Surrogate-model predictions

Calculations on the Y2BiO2(103)/Si(110) interface with ML-predicted r2SCAN+rVV10 (remark: this method failed a lab check: work of separation) yield an ideal work of separation of 1.57 J/m2.
Calculations on the SrHg(111)/SiC2N4(100) interface with ML-predicted r2SCAN+rVV10 (remark: this method failed a lab check: work of separation) yield an ideal work of separation of 1.77 J/m2.
Calculations on Pmmn TaNi3(001) on I4/mmm ZrH2(101) with ML-predicted r2SCAN+rVV10 yield an ideal work of separation of 3.14 J/m2.
With ML-predicted r2SCAN+rVV10, we obtain for the ScNi2(110)/Nb3B4(001) interface an ideal work of separation of 4.99 J/m2.
Calculations on Fm-3m ZrN(100) on Fm-3m RbH(100) with ML-predicted r2SCAN+rVV10 (remark: this method failed a lab check: work of separation) yield an ideal work of separation of 0.74 J/m2.
Calculations on the NbGe2(10-10)/TiAl(110) interface with ML-predicted r2SCAN+rVV10 yield an ideal work of separation of 2.85 J/m2.
Calculations on the SrNbO3(100)/SnO2(100) interface with ML-predicted r2SCAN+rVV10 (remark: this method failed a lab check: work of separation) yield an ideal work of separation of 3.19 J/m2.
Calculations on P-6m2 ZrTe(10-11) on Pnma PtGe(001) with ML-predicted r2SCAN+rVV10 yield an ideal work of separation of 2.26 J/m2.
With ML-predicted r2SCAN+rVV10, we obtain for the ZrIr3(100)/PtGe(001) interface an ideal work of separation of 4.07 J/m2.
Calculations on the Ir(110)/CoGe2(201) interface with ML-predicted r2SCAN+rVV10 yield an ideal work of separation of 4.53 J/m2.
With ML-predicted r2SCAN+rVV10, we obtain for P63/mmc Mg(0001) on R-3m Bi2Se3(0001) (remark: this method failed a lab check: work of separation) an ideal work of separation of 0.63 J/m2.
With ML-predicted r2SCAN+rVV10, we obtain for the Ru(10-10)/Hf5Te4(110) interface an ideal work of separation of 2.75 J/m2.
Calculations on the SrH2(100)/RbDyO2(10-14) interface with ML-predicted r2SCAN+rVV10 yield an ideal work of separation of 0.82 J/m2.
With ML-predicted r2SCAN+rVV10, we obtain for the Ta5N6(0001)/Xe(100) interface (remark: this method failed a lab check: work of separation) an ideal work of separation of 0.29 J/m2.
Calculations on the Cr(100)/Ba3GeO(010) interface with ML-predicted r2SCAN+rVV10 (remark: this method failed a lab check: work of separation) yield an ideal work of separation of 0.85 J/m2.
With ML-predicted r2SCAN+rVV10, we obtain for CuAu(101)/HfSi2(111) (C49 structure) (remark: this method has passed no lab check, and failed one on pairs that react) an ideal work of separation of 2.51 J/m2.